Surrogate-model predictions

Within estimated r²SCAN+rVV10, calcium magnesium nitride (0001) on a ruthenium ditelluride (111) substrate is found to have an interface separation energy of 0.9 J m-2.
Within estimated r²SCAN+rVV10, PtSn₂(110) on a potassium triselenide (110) substrate (remark: this method failed a lab check: work of separation) is found to have an interface separation energy of 0.5 J m-2.
LiPb(101̄1) on a thorium dioxide (111) substrate was studied in estimated r²SCAN+rVV10 (remark: this method failed a lab check: work of separation), where its interface separation energy equals 1 J m-2.
Within estimated r²SCAN+rVV10, Mo₃Ge(100) on a xenon(100) substrate (remark: this method failed a lab check: work of separation) is found to have an interface separation energy of 0.3 J m-2.
Ir₃Si(001) on an YMg(100) substrate was studied in estimated r²SCAN+rVV10, where its interface separation energy equals 4.7 J m-2.
Bi₂Te₂Se(0001) on a Ba₄As₂O(001) substrate was studied in estimated r²SCAN+rVV10, where its interface separation energy equals 0.5 J m-2.
Within estimated r²SCAN+rVV10, bcc tungsten(111) on a hafnium diselenide (0001) substrate (remark: this method failed a lab check: work of separation) is found to have an interface separation energy of 1.5 J m-2.
vanadium nitride (100) on a ZrRu(100) substrate was studied in estimated r²SCAN+rVV10, where its interface separation energy equals 3.4 J m-2.
tungsten monoboride (001) on a molybdenum monocarbide (101̄0) substrate was studied in estimated r²SCAN+rVV10, where its interface separation energy equals 4.9 J m-2.
nickel(111) on an yttrium oxyfluoride (011̄2) substrate was studied in estimated r²SCAN+rVV10 (remark: this method failed a lab check: work of separation), where its interface separation energy equals 1.2 J m-2.
Within estimated r²SCAN+rVV10, silicon(111) on a magnesium metavanadate (001) substrate is found to have an interface separation energy of 1.4 J m-2.
Ibam Ba2ZnBi2(010) on Ama2 Sr2GeSe4(010) was studied in estimated r²SCAN+rVV10, where its interface separation energy equals 0.6 J m-2.
Within estimated r²SCAN+rVV10, LaMg(111) on a Mn₂Au(001) substrate is found to have an interface separation energy of 2.4 J m-2.
LaRh(001) on a strontium nitride bromide (0001) substrate was studied in estimated r²SCAN+rVV10 (remark: this method failed a lab check: work of separation), where its interface separation energy equals 0.6 J m-2.
ruthenium ditelluride (100) on a Cu₂CdGeTe₄(001) substrate was studied in estimated r²SCAN+rVV10, where its interface separation energy equals 0.7 J m-2.
LaGa₂(0001) on a thallium antimony telluride (0001) substrate was studied in estimated r²SCAN+rVV10 (remark: this method failed a lab check: work of separation), where its interface separation energy equals 1.8 J m-2.